Estimated by a model fitted to DFT

P42/mnm TaO2(110) on P4/mcc NbTe4(100)
functional: ML-r2SCAN+rVV10
work per unit area to separate the interface into two free surfaces: 0.65 J m⁻²

Pm-3m AuZn(110) on Pnma SrNbO3(100)
functional: ML-r2SCAN+rVV10
work per unit area to separate the interface into two free surfaces: 1.96 J m⁻²

Zr(0001) on Y<sub>2</sub>SiO<sub>5</sub>(001)
functional: ML-r2SCAN+rVV10
remark: this method failed a lab check: a work of adhesion's change between two substrates
reversible work per unit area to separate the interface into two free surfaces: 1.71 J m⁻²

ZrPtGe(001)/NbAu<sub>2</sub>(11-20) interface
functional: ML-r2SCAN+rVV10
work per unit area to separate the interface into two free surfaces: 3.35 J m⁻²

PtSe<sub>2</sub>(0001)/AlSb(100) interface
functional: ML-r2SCAN+rVV10
remark: this method failed a lab check: work of separation
work per unit area to separate the interface into two free surfaces: 0.44 J m⁻²

Nb<sub>3</sub>Sn(110)/SrTiO<sub>3</sub>(110) interface
functional: ML-r2SCAN+rVV10
remark: this method failed a lab check: work of separation
work per unit area to separate the interface into two free surfaces: 2.35 J m⁻²

Ir(110)/PtO<sub>2</sub>(010) interface
functional: ML-r2SCAN+rVV10
remark: this method failed a lab check: work of separation
work per unit area to separate the interface into two free surfaces: 3.4 J m⁻²

LaZn<sub>5</sub>(10-10)/LaGa<sub>2</sub>(0001) interface
functional: ML-r2SCAN+rVV10
work per unit area to separate the interface into two free surfaces: 2.35 J m⁻²

Ti<sub>2</sub>InN(0001)/FePt(101) interface
functional: ML-r2SCAN+rVV10
work per unit area to separate the interface into two free surfaces: 4.96 J m⁻²

In(101) on AlN(11−20)
functional: ML-r2SCAN+rVV10
remark: this method failed its lab check
reversible work per unit area to separate the interface into two free surfaces: 1.1 J m⁻²

P-62m TaN(10-11) on I-42d CdGeAs2(100)
functional: ML-r2SCAN+rVV10
remark: this method failed a lab check: work of separation
work per unit area to separate the interface into two free surfaces: 1.59 J m⁻²

I4/mmm Pa(110) on Im-3m Mo(100)
functional: ML-r2SCAN+rVV10
work per unit area to separate the interface into two free surfaces: 4.91 J m⁻²